Machine-learning estimates, not calculations

monoclinic ZrO2 (space group P21/c), Hf on Zr's site next to Te on O's site / ML-estimated DFT-HSE06 / binding energy of the complex (positive means attraction) for $\mathrm{Hf_{Zr}}$ (q = 0) + $\mathrm{Te_{O}}$ (q = -2) -> ($\mathrm{Hf_{Zr}}$-$\mathrm{Te_{O}}$) (q = -2): 0.26 eV